Values estimated by a neural network for known or invented materials.

Formula & Symmetry & Theory & Electronic permittivity \\
\hline
MnMgLi$_{5}$N$_{4}$ & Pmmn & ML-r2SCANh & 5.16 \\